Estimates for ideal, clean interfaces

P63/mmc PtSn(10-10) on F-43m Li2AgSb(110) / estimated r2SCAN+rVV10 (remark: this method failed a lab check: work of separation) / work of separation (WoS) 1.24 J m-2
HfC(100)/Ga₂Te₅(101) interface / estimated r2SCAN+rVV10 (remark: this method failed a lab check: work of separation) / work of separation (WoS) 0.86 J m-2
Fe₄N(100)/CuMnAs(100) interface / estimated r2SCAN+rVV10 / work of separation (WoS) 3.34 J m-2
Tl(0001) on Y-ended YB2(0001) (aluminium diboride structure) / estimated r2SCAN+rVV10 (remark: this method has passed no lab check, and failed one on pairs that react) / interfacial cleavage energy 1.6 J m-2
NiSb(10-11)/LaMg₂(100) interface / estimated r2SCAN+rVV10 / work of separation (WoS) 2.44 J m-2
K₂Pt(111)/CuGaSe₂(101) interface / estimated r2SCAN+rVV10 / work of separation (WoS) 0.52 J m-2
Fd-3m ScNi2(100) on I41/amd Zr9S2(001) / estimated r2SCAN+rVV10 / work of separation (WoS) 3.75 J m-2
Ni₃S₂(01-12)/LiBr(100) interface / estimated r2SCAN+rVV10 (remark: this method failed a lab check: work of separation) / work of separation (WoS) 0.56 J m-2
Cr(110) on a FeSi-type RhSi(001) substrate / estimated r2SCAN+rVV10 (remark: this method has passed no lab check, and failed one on pairs that react) / interfacial cleavage energy 3.84 J m-2
Y₄C₅(010)/SrPd₅(10-10) interface / estimated r2SCAN+rVV10 / work of separation (WoS) 3.34 J m-2
Cu₂MgSiS₄(010)/LaOS(110) interface / estimated r2SCAN+rVV10 / work of separation (WoS) 0.78 J m-2
TiNiSn(110)/Cu₂HgSiTe₄(110) interface / estimated r2SCAN+rVV10 / work of separation (WoS) 2.02 J m-2
TaGe₂(0001)/Sb(0001) interface / estimated r2SCAN+rVV10 / work of separation (WoS) 1.17 J m-2
Hf(0001)/Ag₅SbS₄(110) interface / estimated r2SCAN+rVV10 (remark: this method failed a lab check: work of separation) / work of separation (WoS) 3.13 J m-2
CeO₂(110)/Cu₂ZnGeS₄(110) interface / estimated r2SCAN+rVV10 / work of separation (WoS) 0.76 J m-2
SrTiO₃(110)/Ca₃SiO(001) interface / estimated r2SCAN+rVV10 / work of separation (WoS) 1.11 J m-2
Na₂Se(111)/tetragonal PbTiO₃(100) interface / estimated r2SCAN+rVV10 / work of separation (WoS) 0.92 J m-2
cubic CdS(100)/tetragonal BaTiO₃(110) interface / estimated r2SCAN+rVV10 / work of separation (WoS) 0.75 J m-2
Pnma CoB(210) on P-3m1 Ce2N2Se(01-11) / estimated r2SCAN+rVV10 (remark: this method failed a lab check: work of separation) / work of separation (WoS) 1.94 J m-2
P-3m1 HfSe2(0001) on P42/mnm ZnF2(100) / estimated r2SCAN+rVV10 / work of separation (WoS) 0.24 J m-2
SrPd₅(0001)/Ho(0001) interface / estimated r2SCAN+rVV10 / work of separation (WoS) 4.52 J m-2
ThNi₂(10-11)/SrS(100) interface / estimated r2SCAN+rVV10 (remark: this method failed a lab check: work of separation) / work of separation (WoS) 0.86 J m-2
CuMnAs(001)/YCuS₂(100) interface / estimated r2SCAN+rVV10 (remark: this method failed a lab check: work of separation) / work of separation (WoS) 1.22 J m-2
NiMnSb(111)/Ag₂BaSnS₄(100) interface / estimated r2SCAN+rVV10 (remark: this method failed a lab check: work of separation) / work of separation (WoS) 1.82 J m-2